However they are worded, all statements below give machine-learned estimates of the named method's results, not calculations or measurements. Some random noise has been added.

System: Rh(001) in contact with PdCoO2(01-12) (delafossite structure) across an interface containing 2.3 atoms of O per square nanometre (remark: not checked against measurements); functional: estimated r2SCAN; relaxed work of adhesion: 2.0 J/m2.
Density functional theory with estimated r2SCAN+rVV10 puts the relaxed interfacial work of separation for the interface between Pt(111) and LiNbO3(11-20) (lithium niobate structure) containing F at an areal density of 12.2 nm^-2 (remark: this method failed a lab check: a work of adhesion's change between two substrates) at 1.54 J/m2.
Density functional theory with estimated r2SCAN puts the relaxed film-substrate work of separation for the CoAl(110)/TiSi2(111) (C54 structure) interface with C at a dose of 1.1e15 cm^-2 (remark: not checked against measurements) at about 2.0 J/m².
As for a single Hf atom replacing Si paired with the Au_i defect at nearest-neighbour distance in SiGe, ordered as zinc blende (the real alloy is random), the pair binding strength (energy by which the neutral pair lies below its separate neutral constituents) with estimated HSE06 comes out at about 2.3 eV.
Density functional theory with estimated r2SCAN puts the relaxed work of separation (cost per unit area of detaching the film, with the impurity on the more favourable face) for the CuAu(101)/Cu2O(111) (cuprite structure) boundary decorated with 11.8 F atoms per square nanometre (remark: not checked against measurements) at 1.0 J/m2.
Within the estimated r2SCAN+rVV10 approximation, the relaxed film-substrate work of separation for Ni(111) bonded to RuO2(110) (rutile structure) with an amount of Si equivalent to 0.40 ML in between (remark: this method has passed no lab check, and failed one on pairs that react) takes the value 3.2 J/m2.
Estimated HSE06 predicts the complex binding energy (sum of the two neutral formation energies minus that of the neutral pair) for one Te atom in place of a host Ge atom and O at an interstitial site in adjacent positions in the germanium lattice to be 0.64 eV.
Evaluating the minimum segregation energy (interface minus semiconductor interior, at the most favourable site) for Zn on the Si sublattice sitting between the V3Si film and the Si(110) surface (remark: an idealized interface) with estimated r2SCAN gives about -1.53 eV.
Applied to the WB2 (relaxed from COD 1510852)/Si(111) heterointerface hosting substitutional Ga on the Si site (remark: an idealized interface), estimated r2SCAN gives the dopant segregation energy (best interface site relative to the semiconductor interior, negative if the interface is preferred) as about -1.56 eV.
Entry for the Mo(110)/La2SiO5(100) (X1 oxyorthosilicate structure) interface with B at 3/4 monolayer coverage (remark: this method failed a lab check: a work of adhesion's change between two substrates): estimated r2SCAN+rVV10 separation energy per unit area (after relaxation, impurity kept on the side that minimizes the energy) = about 1.52 J/m2.
Evaluating the interface segregation energy (lowest-energy interface site minus semiconductor bulk site) for the P-on-Ge substitution placed at the TaSi2-on-Ge(110) interface (remark: an idealized interface) with estimated r2SCAN gives -1.7 eV.
We consider Ga on the Si sublattice placed at the amorphous Sc0.9Al0.1O1.5-on-Si(001) interface (remark: an idealized interface; a learned potential made the glass), for which the estimated r2SCAN segregation energy (energy change on moving the dopant from inside the semiconductor to its most stable interface site) is 0.3 eV.
System: Br on the O sublattice and interstitial Mn side by side in GeO2 (P42/mnm); functional: estimated HSE06; binding energy (neutral pair relative to its separate neutral parts, positive if bound): -0.83 eV.
Using estimated r2SCAN, we find that the interfacial work of separation (both surfaces relaxed, impurity retained by the one that binds it more strongly) for the Nb(110)/Ru-ended caesium chloride-type RuSi(111) interface after the addition of 9.4e14 Zr atoms per square centimetre (remark: not checked against measurements) is about 3.0 J/m2.
Q: What is the estimated HSE06 cumulative binding energy for the dopant-decorated vacancy Ga2BV in Si (remark: all defects neutral)? A: 3.9 eV.
